These calculated values have been blurred a little, so none is exact.

Approximate HSE06 hybrid DFT binding energy (positive if they attract) (between neutral defects) for the complex formed by Ca at the Ga position and Mg at the Ga position in wurtzite gallium nitride (P6₃mc): about 0.85 eV.
The approximate r2SCAN meta-GGA number for the metastable transition level above valence band (+2/+1) of the complex formed by S at the O position and the Ga self-interstitial in β-gallium(III) oxide (C2/m) is 2.38 eV.
As for Cd₂SeTe(110) covered by Cr (remark: this method failed a lab check: a barrier's change between two contacts on one III–V crystal; this method failed a lab check: a barrier's change between two nitrides or other such compounds on Si or Ge), the hole barrier with approximate r²SCAN with HSE06 band edges comes out at 1.25 eV.
Going by approximate r2SCAN meta-GGA, the upper bound on the migration barrier (in all three dimensions) for Pd migration by the interstitial mechanism in SiO2 (P3221, α-quartz, charge +1, unpaired electrons: 1) should be 0.7 eV.
The approximate r²SCAN (VASP, on a learned potential's structure, coarse mesh) number for the segregation energy per defect of a Σ11(113) grain boundary in rhodium, modeled in a 2-fold cell with silicon replacing the host atom at the small-volume site is -0.40 eV.
The short answer is that the approximate r²SCAN+rVV10 work of separation for Fm3̄m NiSi₂(111) on top of R3̄m Sb₂Te₂Se(0001) (remark: this method failed a lab check: work of separation) is 0.38 J/m².
The approximate HSE06 hybrid DFT binding energy (positive if they attract) (between neutral defects) for the complex formed by N at the O position and an interstitial H atom in IGZO (InGaZnO₄) (P2/m, ordered alloy) is 2.41 eV.
The approximate r²SCAN+rVV10 with HSE06 band edges result for the valence offset (film less substrate) of Fm-3m MgS(100) on I-42m Cu2CdGeSe4(001) is -1.22 eV.
